1. orthorhombic CoAl₄P₅ (Imm2), antisite cobalt on the aluminum sublattice, in the growth that favours it most: ML-r2SCAN with HSE06 band edges (remark: further charges may be stable) defect formation energy E^f for a mid-gap Fermi level 1.86 eV
2. Ti2AlN on BeTe(110): ML-DFT-r2SCAN specific interfacial energy -0.21 J/m²